Output of a DFT surrogate for known or invented materials

When NiGa2Se4 [P1] is calculated with ML-r²SCAN+rVV10, the mean electron effective mass is 2.9 electron masses.

When Ba2Y4Cu2Ga2O13 [C2/c] is calculated with ML-r²SCAN+U, the mean electron effective mass is 10.0 electron masses.

We ran ML-DFT-r2SCAN on AgGaMo2O8 [C2/c] and found that its mean electron effective mass is 2.8 electron masses.

We ran ML-r²SCAN+U on CoTcNiRhF12 [P1] and found that its mean electron effective mass is 17.0 electron masses.